These calculated values have been blurred a little, so none is exact

Formula  Symmetry  Case  Theory  Remark  Result
rutile GeO2  -  Si at the Ge position complexed with a vacancy on the O sublattice (Si_{Ge}–V_{O})  approximate HSE06 hybrid DFT  -  (0/2+) transition level above the valence band 2.67 eV
baddeleyite (ZrO2)  -  Hf at the Zr position complexed with Mg at the Zr position (Hf_{Zr}–Mg_{Zr})  approximate HSE06 hybrid DFT  the host may rearrange around Hf_Zr–Mg_Zr(+1)  (0/+) donor level above the valence band 0.87 eV
polar orthorhombic HfO2  Pca2_1  C at the O position complexed with Mg at the Hf position (C_{O}–Mg_{Hf})  approximate HSE06 hybrid DFT  C_O–Mg_Hf(-2) has rearranged away from the named sites; the host may rearrange around C_O–Mg_Hf(-2)  (4−/2−) transition level above the valence band 4.35 eV
4H-SiC  P63mc  B on C's site next to O on C's site  approximate HSE06 hybrid DFT  -  (0/+) donor level above the valence band 2.78 eV
alpha-Al2O3  R-3c  C at the O position complexed with a Cu interstitial (C_{O}–Cu_{i})  approximate HSE06 hybrid DFT  a level of C_O–Cu_i may be missing  (0/+) donor level above the valence band 4.06 eV
beta-Si3N4  -  C at the N position complexed with a Si-on-N antisite defect (C_{N}–Si_{N})  approximate HSE06 hybrid DFT  the host may rearrange around C_N–Si_N(+2)  (0/2+) transition level above the valence band 0.42 eV
wurtzite GaN  P6_3mc  Ge at the Ga position complexed with Li at the Ga position (Ge_{Ga}–Li_{Ga})  approximate HSE06 hybrid DFT  -  (−/0) acceptor level above the valence band 0.91 eV
A-La2O3  -  Si at the La position complexed with Si at the La position (Si_{La}–Si_{La})  approximate HSE06 hybrid DFT  -  (0/2+) transition level above the valence band 4.34 eV